Values estimated by a neural network for known or invented materials (not simulated directly).

| formula | space group | method | volume [Å³/atom] |
|---|---|---|---|
| BaSr2Sc4Ta2In3N3 | #123 | ML-r²SCAN+rVV10 | 21.6 |
| Ba6Ge3Sb8As | #14 | ML-r²SCAN | 35.7 |
| Ba2YNi4Ge4 | #12 | ML-r²SCAN | 20.8 |
| Ti4GeN2 | #194 | ML-r²SCAN | 12.3 |
| Hf4Ir5 | P63/mmc | ML-r²SCAN | 17.3 |
| La5BaAs6 | #12 | ML-r²SCAN+rVV10 | 30.7 |
| ordered Hg0.8Zn0.2Te0.2S0.8 | #119 | ML-r²SCAN+rVV10 | 26.1 |
| Li6IBr3Cl2 | #12 | ML-r²SCAN+rVV10 | 20.8 |
| Y10ZnGe10N | #217 | ML-r²SCAN | 21.7 |
| ordered Rb1.5K0.5NaSn | #156 | ML-r²SCAN+rVV10 | 41.8 |
| Mn4Fe2SnSi | Pmmm | ML-r²SCAN | 13.9 |
| PuSiS | P3m1 | ML-r²SCAN | 20.7 |